BaCuGa2 [Cmcm], neutral Ga vacancy, Ga-rich | ML-r2SCAN meta-GGA | formation energy: 1.29 eV
BiTi6N [R-3m], neutral missing N atom, N-rich chemical potentials | ML-r2SCAN meta-GGA | formation energy: 4.34 eV
Mo2Pd2Mg [I4/mmm], neutral missing Mo atom, Mo-rich chemical potentials | ML-r2SCAN meta-GGA | formation energy: 1.89 eV
Sc4AsSe3 [Pm-3m], neutral missing Sc atom, Sc-rich chemical potentials | ML-r2SCAN+rVV10 | formation energy: 0.56 eV